# Predictions of a model fitted to DFT for known or invented materials (not first-principles results)

ML-DFT (r2SCAN) predicts that crystalline MoNbC2/HfSiO4 (remark: a learned potential made the glass; this method failed a lab check) has a WF_eff of 4.5 eV.
ML-DFT (r2SCAN) predicts that crystalline NbTaN2/ZrO2, with 2 interfacial O atoms per nm² (remark: a learned potential made the glass; this method failed a lab check) has a WF_eff of 4.0 eV.
ML-DFT (r2SCAN) gives Sn3Ir on amorphous ZrO2 (remark: a learned potential made the glass; this method failed a lab check) a WF_eff of 4.2 eV.
ML-DFT (r2SCAN) predicts that Nb3Si/Al2O3, with 4.5 interfacial O atoms per nm² (remark: a learned potential made the glass; this method failed a lab check) has a WF_eff of 4.3 eV.
ML-DFT (r2SCAN) gives Ta3Ba on amorphous Al2O3 (remark: a learned potential made the glass; this method failed a lab check) a WF_eff of 3.3 eV.
ML-DFT (r2SCAN) gives Ag3Cr on amorphous SiO2 (remark: a learned potential made the glass; this method failed a lab check) a WF_eff of 4.0 eV.
ML-DFT (r2SCAN) predicts that Mo3Ta/HfO2, with 2 interfacial O atoms per nm² (remark: a learned potential made the glass; this method failed a lab check) has a WF_eff of 4.0 eV.
ML-DFT (r2SCAN) gives Cu3Sc/Al2O3 (remark: a learned potential made the glass; this method failed a lab check) a WF_eff of 3.7 eV.
ML-DFT (r2SCAN) predicts that crystalline MoAlC2/ZrO2 (remark: a learned potential made the glass; this method failed a lab check) has a WF_eff of 3.8 eV.
ML-DFT (r2SCAN) gives crystalline Zn3Ru/ZrO2, with 7 interfacial O atoms per nm² (remark: a learned potential made the glass; this method failed a lab check) a WF_eff of 4.8 eV.
ML-DFT (r2SCAN) predicts that crystalline AgNi on amorphous Al2O3 (remark: a learned potential made the glass; this method failed a lab check) has a WF_eff of 4.5 eV.
ML-DFT (r2SCAN) predicts that Ti3Sn/HfO2, with 2 interfacial O atoms per nm² (remark: a learned potential made the glass; this method failed a lab check) has a WF_eff of 3.7 eV.